Rough figures, taken from calculations and perturbed at random

monoclinic Ga2O3, N substituting for O as a nearest neighbour of a single Be atom replacing Ga | approximate HSE06 (remark: Be_Ga–N_O(+4) has rearranged away from the named sites; Be_Ga–N_O(+4) may not be converged; the host may rearrange around Be_Ga–N_O(+3); the host may rearrange around Be_Ga–N_O(+4)) | thermodynamic charge transition level (+4/+3) from the valence band: 1.01 eV
4H-SiC, nearest-neighbor pair of interstitial H and a B_C substitution | approximate HSE06 | transition level for 0/-2 relative to the VBM: 2.23 eV
quartz-type GeO2, Hf_Ge substitution | approximate HSE06 | transition level above valence band (+1/0): 0.34 eV
low quartz (SiO2), complex of aluminum in place of one silicon atom and magnesium replacing a silicon atom | approximate HSE06 (remark: the host may rearrange around Al_Si–Mg_Si(+2); the host may rearrange around Al_Si–Mg_Si(+1)) | position of the +2/+1 level above the VBM: 0.47 eV
o-HfO2 in Pca21, interstitial H next to interstitial H | approximate HSE06 | thermodynamic charge transition level (0/-2) from the valence band: 3.51 eV
silicon, nearest-neighbor pair of a C atom at an interstitial site and a B atom occupying a Si site | approximate HSE06 | position of the +1/0 level above the VBM: 0.15 eV
Si2N2O in Cmc21, C atom occupying a N site next to the N vacancy | approximate HSE06 (remark: C_N–v_N(0) can rearrange into a lower defect; C_N–v_N can rearrange into a lower defect) | thermodynamic charge transition level (0/-1) from the valence band: 3.34 eV
beta-Si3N4 in P63/m, vacant Si site directly beside Ti on the Si sublattice | approximate HSE06 (remark: the host may rearrange around Ti_Si–v_Si(-1); the host may rearrange around Ti_Si–v_Si(-2); Ti_Si–v_Si can rearrange into a lower defect) | transition level for -1/-2 relative to the VBM: 1.38 eV
bulk 2H-WS2, Cl_S-Cl_S complex | approximate HSE06 | transition level above valence band (+1/0): 0.27 eV
hexagonal La2O3, Ge at a La site paired with a La vacancy | approximate HSE06 (remark: the host may rearrange around Ge_La–v_La(+1); the host may rearrange around Ge_La–v_La(0); Ge_La–v_La can rearrange into a lower defect) | (+1/0) level measured from the valence band maximum: 1.49 eV
2H-MoS2 in P63/mmc, nearest-neighbour pair of Se occupying one S site and the Ti_Mo substitutional defect | approximate HSE06 | -1/-2 charge-state transition energy above the VBM: 0.57 eV
rhombohedral LaAlO3 in R-3c, Mg on Al's site next to Sr on La's site | approximate HSE06 (remark: the host may rearrange around Mg_Al–Sr_La(+1)) | thermodynamic charge transition level (+1/0) from the valence band: 0.33 eV